Estimated by a model fitted to DFT

| formula | functional | remark | work of separation [J/m²] |
|---|---|---|---|
| Zn(0001)/YGe₃(001) junction | ML-estimated r²SCAN+rVV10 | - | 1.32 |
| Pm-3n Nb3Sn(110) on Fm-3m KCl(100) | ML-estimated r²SCAN+rVV10 | this method failed a lab check: work of separation | 0.77 |
| Ta₃AlC₂(0001)/Ti₃InN(111) junction | ML-estimated r²SCAN+rVV10 | - | 5.42 |
| P42/mnm TiO2(100) on I-42d CuAlTe2(001) | ML-estimated r²SCAN+rVV10 | - | 0.21 |
| TiSe(101̄0)/Cu(100) junction | ML-estimated r²SCAN+rVV10 | - | 1.54 |
| LaMg(100)/VN(100) junction | ML-estimated r²SCAN+rVV10 | - | 1.95 |
| P42/n Zr3Ge(100) on Pm-3m NdHg(110) | ML-estimated r²SCAN+rVV10 | - | 2.48 |
| Pd₄Se(110)/PdGe(011) junction | ML-estimated r²SCAN+rVV10 | - | 3.37 |
| NdTe(100)/Ti(0001) junction | ML-estimated r²SCAN+rVV10 | - | 2.06 |
| Ti(0001)/AgAlS₂(110) junction | ML-estimated r²SCAN+rVV10 | this method failed a lab check: work of separation | 2.69 |
| Pna21 ZnCl2(100) on Immm Rb2PtS2(011) | ML-estimated r²SCAN+rVV10 | - | 0.75 |
| Hf₅Si₃(0001)/PtTe(0001) junction | ML-estimated r²SCAN+rVV10 | - | 2.2 |